Estimates from a network trained on simulations for real and hypothetical materials:

ML-HSE06 hybrid DFT predicts that tetragonal Cd4AsS2Cl (space group I-4, No. 82) has a predicted E_g of 1.54 eV.